# Machine-learning estimates for known or invented materials (not simulated directly)

Calculations on Re3Hg3P4O18 in P21/c with ML-r²SCAN+rVV10 and r²SCAN yield a band strength A of the most intense IR absorption of 4300 km/mol. Calculations on Cu2MgCo3O8 in P4_332 with ML-PBEsol+U yield a band strength A of the most intense IR absorption of 2173 km/mol. With ML-r²SCAN and HSE06, we obtain for Ba2Gd(CO3)2F3 in Pbcn a band strength A of the most intense IR absorption of 2185 km/mol. Calculations on Ba2TiMoO6 in I4/mmm with ML-r²SCAN+U and HSE06 yield a band strength A of the most intense IR absorption of 6364 km/mol.